Surrogate-model predictions

cubic TaIr3 (110)/cubic potassium magnesium fluoride (100) / surrogate r2SCAN+rVV10 (remark: this method failed a lab check: work of separation) / work of separation: 1.03 J/m²
yttrium (0001) bonded to dinickel silicide (100) / surrogate r2SCAN+rVV10 (remark: this method has passed no lab check, and failed one on pairs that react) / work of separation: 3.62 J/m²